Estimates from a network trained on simulations for known or invented materials (not simulated directly).

* In$_{0.4375}$Al$_{0.25}$Ga$_{0.3125}$As$_{0.4375}$Sb$_{0.5625}$/MgSe$_{0.6875}$Te$_{0.3125}$ interface on ZnTe(001): ML-HSE06 + SOC (remark: this method failed a lab check) VBO (In$_{0.4375}$Al$_{0.25}$Ga$_{0.3125}$As$_{0.4375}$Sb$_{0.5625}$ − MgSe$_{0.6875}$Te$_{0.3125}$) 1.5 eV
* Pb12Fe11RuO35F (Fmm2): ML-HSEsol estimated E$_{gap}$ 1.4 eV
* β-Ga$_{2}$O$_{3}$/β-Al$_{1.25}$Ga$_{0.75}$O$_{3}$ interface on β-AlIn$_{0.25}$Ga$_{0.75}$O$_{3}$($\bar{2}$01): an ML model of a dielectric-dependent hybrid + SOC (remark: this method failed a lab check) VBO (β-Ga$_{2}$O$_{3}$ − β-Al$_{1.25}$Ga$_{0.75}$O$_{3}$) 0.3 eV
* non-crystalline Si–Al–Mg–K–O (13.6 at.% Si, 12 at.% Al, 11.5 at.% Mg, 4.1 at.% K and 58.8 at.% O): ML-r2SCAN (remark: a learned potential made the glass) static k value 6.9